# ML estimates for real and hypothetical materials (not calculations)

Task: estimate the ML-r2SCAN+rVV10 shifted to the HSE06 gap result for C₃H₇N₃O₃S (space group P2₁/c, No. 14).
Answer: birefringence at 589 nm 0.13

Task: estimate the ML-r2SCAN+rVV10 shifted to the HSE06 gap result for Cs₂NaVSe₄ (space group I4̄2m, No. 121).
Answer: birefringence at 589 nm 0.07

Q: What does ML-r2SCAN+rVV10 shifted to the HSE06 gap give for NbRuSe₂O₂F₁₄ (space group P2/m, No. 10)?
A: The birefringence at 589 nm is 0.12.

Task: estimate the ML-r2SCAN+rVV10 shifted to the HSE06 gap result for Sr₆CdB₄S₁₃ (space group Imm2, No. 44).
Answer: birefringence at 589 nm 0.09

Q: What does ML-r2SCAN shifted to the HSE06 gap give for CsCu₃Zn₂Mo₂O₁₀Cl (space group C2, No. 5)?
A: The birefringence at 589 nm is 0.13.

Task: estimate the ML-r2SCAN+rVV10 shifted to the HSE06 gap result for FrTl₂I₃ (space group I4/mmm, No. 139).
Answer: birefringence at 589 nm 0.04

Task: estimate the ML-r2SCAN+rVV10 shifted to the HSE06 gap result for Zn(C2NF3)2(AsF6)2 (space group P21/c).
Answer: birefringence at 589 nm 0.05

Q: What does ML-r2SCAN+rVV10 shifted to the HSE06 gap give for CsLaMnSe₃ (space group Cmcm, No. 63)?
A: The birefringence at 589 nm is 0.20.

Task: estimate the ML-r2SCAN shifted to the HSE06 gap result for YGaO₃ (space group I4/mcm, No. 140).
Answer: birefringence at 589 nm 0.04

Task: estimate the ML-r2SCAN+U shifted to the HSE06 gap result for Ba₂NiTe₄O₁₀Cl₂ (space group P1̄, No. 2).
Answer: birefringence at 589 nm 0.14

Task: estimate the ML-r2SCAN+rVV10 shifted to the HSE06 gap result for Tl2Pu2ZrSe6 (space group C2/m).
Answer: birefringence at 589 nm 0.5

Q: What does ML-r2SCAN shifted to the HSE06 gap give for CaPd(PO4)2 (space group P-3)?
A: The birefringence at 589 nm is 0.10.